# Estimates from a network trained on simulations for real and hypothetical materials

[ML-DFT (r2SCAN)] CaY2ZrSe6 in C2/m: electronic permittivity by r2SCAN = 6.58
[ML-DFT (r2SCAN)] orthorhombic Ca10S7Sb2 in Cmc2_1, no. 36, V(S) (q = 0), S-rich limit: formation energy = 5.19 eV
[ML-DFT (r2SCAN)] LiV2W5 in I4/mmm: bulk modulus = 196 GPa
[ML-hybrid DFT (HSE06)] triclinic TiNb3AgO10 (titanium niobium silver oxide) in P1, no. 1, (1-10) surface, from the bulk band edges: ionization energy = 7.80 eV
[ML-r²SCAN+rVV10] amorphous Hf76Al24 oxynitride with 70% N (remark: a learned potential made the glass): density = 8.95 g/cm³
[ML-DFT (r2SCAN)] hexagonal KCr2Te3 (potassium chromium telluride) in P-6m2, no. 187, (10-10) surface: work function = 4.06 eV
[ML-hybrid DFT (HSE06)] monoclinic Al3ClS4 in C2/m, no. 12: formation energy = -1.25 eV per atom
[an ML model of the study of a defect (r²SCAN+rVV10, against HSE06's band edges)] BiSbTe3 in P2/m, interstitial Si (remark: further charges may be stable): defect's formation energy in mid-gap, under the growth that favours it = 1.58 eV